Q: What does ML-HSEsol give for Cs5SnP3 (C2/m)?
A: The static permittivity is 13.